| Compound | Method | Unrelaxed work of separation [J/m²] |
|---|---|---|
| Zn (0001) contact to 1L-InSe | ML-r²SCAN+rVV10 | 0.3 |
| Zn (10-10) contact to 1L-Bi₂Se₃ | ML-r²SCAN+rVV10 | 0.4 |
| Al (110) contact to 1L-SnS | ML-r²SCAN+rVV10 | 0.9 |
| TiTe₂ contact to 1L-MoSSe (S side down) | ML-r²SCAN+rVV10 | 0.3 |
| ZrC (100) contact to 1L-ZrS₂ | ML-r²SCAN+rVV10 | 0.9 |
| V (110) contact to 1L-PdS₂ | ML-r²SCAN+rVV10 | 6.4 |
| monolayer BiOBr on NiSi2(110) | ML-r²SCAN+rVV10 | 0.3 |
| Pd (100) contact to 1L-PbI₂ | ML-r²SCAN+rVV10 | 1.6 |
| monolayer BiOCl on Ir(110) | ML-r²SCAN+rVV10 | 0.8 |
| Os (0001) contact to 1L-PtTe₂ | ML-r²SCAN+rVV10 | 1.8 |
| TaC (100) contact to 1L-antimonene | ML-r²SCAN+rVV10 | 0.9 |
| Ta (111) contact to 1L-TiS₃ | ML-r²SCAN+rVV10 | 6.7 |
| Re (0001) contact to 1L-HfS₂ | ML-r²SCAN+rVV10 | 1.4 |
| Ag (111) contact to 1L-WS₂ | ML-r²SCAN+rVV10 | 0.6 |
| monolayer MoSe2 on Rh(100) | ML-r²SCAN+rVV10 | 1.6 |
| monolayer WSi2N4 on TiC(100) | ML-r²SCAN+rVV10 | 0.4 |
| Ta (111) contact to 1L-GaS | ML-r²SCAN+rVV10 | 5.8 |
| RhTe₂ contact to 1L-MoS₂ | ML-r²SCAN+rVV10 | 0.3 |
| Pb (100) contact to 1L-SnS | ML-r²SCAN+rVV10 | 0.4 |
| NiSi₂ (111) contact to 1L-WSe₂ | ML-r²SCAN+rVV10 | 0.4 |
| monolayer Bi2Te3 on AuIn2(111) | ML-r²SCAN+rVV10 | 0.5 |
| Al (110) contact to 1L-GeS | ML-r²SCAN+rVV10 | 1.1 |
| AuIn₂ (111) contact to 1L-ZrNCl | ML-r²SCAN+rVV10 | 0.3 |
| PdBi₂ contact to 1L-ZrSe₃ | ML-r²SCAN+rVV10 | 0.6 |
| Pt (100) contact to 1L-MoTe₂ | ML-r²SCAN+rVV10 | 1.7 |
| Pt (111) contact to 1L-WSi₂N₄ | ML-r²SCAN+rVV10 | 0.6 |
| Td-WTe₂ contact to 1L-SnS₂ | ML-r²SCAN+rVV10 | 0.2 |
| monolayer arsenene on Ta(110) | ML-r²SCAN+rVV10 | 3.2 |
| Au (111) contact to 1L-PtS₂ | ML-r²SCAN+rVV10 | 0.7 |
| Au (100) contact to 1L-ZrS₃ | ML-r²SCAN+rVV10 | 0.6 |
| RuO₂ (110) contact to 1L-SnO | ML-r²SCAN+rVV10 | 1.6 |
| Ti₃C₂Cl₂ contact to 1L-WSSe (Se side down) | ML-r²SCAN+rVV10 | 0.3 |